Estimates for ideal, clean interfaces

Pm-3n V3Sb(110) on P-4m2 Ga2AsP(100) [zincblende (110)] | estimated r2SCAN+rVV10 (remark: this method failed a lab check: work of separation) | work of separation per unit area: 4.01 J/m²
film of Ag(110) on Cu(100) | estimated r2SCAN+rVV10 | work of separation per unit area: 2.39 J/m²
film of tetragonal BaTiO$_3$(100) on RbGeI$_3$(100) | estimated r2SCAN+rVV10 | work of separation per unit area: 0.68 J/m²
Ir(001) bonded to NiSi(111) (MnP structure) | estimated r2SCAN+rVV10 (remark: this method has passed no lab check, and failed one on pairs that react) | interface separation energy: 4.89 J/m²
film of Al(100) on Hf(10$\bar{1}$1) | estimated r2SCAN+rVV10 | work of separation per unit area: 3.42 J/m²
film of MnPt(001) on SrHg(111) | estimated r2SCAN+rVV10 | work of separation per unit area: 2.21 J/m²
film of Pd(111) on LaCuO$_3$(01$\bar{1}$2) | estimated r2SCAN+rVV10 | work of separation per unit area: 2.45 J/m²
CuPd(110) bonded to MoSi$_2$(001) (molybdenum disilicide structure) | estimated r2SCAN+rVV10 (remark: this method has passed no lab check, and failed one on pairs that react) | interface separation energy: 4.01 J/m²
film of Rh(111) on Nb$_{21}$S$_8$(110) | estimated r2SCAN+rVV10 | work of separation per unit area: 5.22 J/m²
film of Ti$_3$Se$_4$(10$\bar{1}$0) on Ca(111) | estimated r2SCAN+rVV10 | work of separation per unit area: 1.54 J/m²
P-6m2 LiPd(10-11) on Fm-3m Tl2PtCl6(110) | estimated r2SCAN+rVV10 (remark: this method failed a lab check: work of separation) | work of separation per unit area: 1.88 J/m²
film of W$_2$B(101) on Pd(111) | estimated r2SCAN+rVV10 | work of separation per unit area: 4.89 J/m²
film of Hf$_5$Al$_3$N(10$\bar{1}$0) on PtSb(10$\bar{1}$0) | estimated r2SCAN+rVV10 | work of separation per unit area: 2.71 J/m²
film of SrSn(001) on ScS(100) | estimated r2SCAN+rVV10 | work of separation per unit area: 0.69 J/m²
film of HoTe(100) on TiO(20$\bar{1}$) | estimated r2SCAN+rVV10 | work of separation per unit area: 1.42 J/m²
film of Zr$_3$O(10$\bar{1}$1) on BaSrTi$_2$O$_6$(110) [perovskite (100)] | estimated r2SCAN+rVV10 (remark: this method failed a lab check: work of separation) | work of separation per unit area: 2.69 J/m²